LaScO3/KTaO3 on BaSnO3(001)
functional: an ML model of a dielectric-dependent hybrid with spin–orbit coupling
remark: this method failed a lab check
valence band offset Ev(LaScO3) − Ev(KTaO3): -0.1 eV